Compound & Symmetry & Case & Functional & Remark & Result \\
\hline
hexagonal Lu$_3$La & P6$_3$/mmc & - & ML-DFT (r2SCAN) & - & rigidity modulus 25.3 GPa \\
PbTiSe3 & Pnma & (210) surface, from the bulk band edges & ML-hybrid DFT (HSE06) & - & ionization energy 5.38 eV \\
trigonal phosphoryl nitride (PON) & P3$_2$ & - & ML-r2SCANh & - & estimated VBM–CBM gap 6.71 eV \\
amorphous Hf$_{0.46}$Al$_{0.35}$La$_{0.19}$O$_{1.73}$ & - & - & ML-DFT (r2SCAN) & a learned potential made the glass & total dielectric constant (electronic + ionic) 16.9 \\